Estimated by a model fitted to DFT

crystal & theory & work of separation W_sep [J/m^2] \\
\hline
Os(10-10) (P6_3/mmc)/Sb2Te(0001) (P-3m1) interface & estimated r²SCAN+rVV10 & 2.16 \\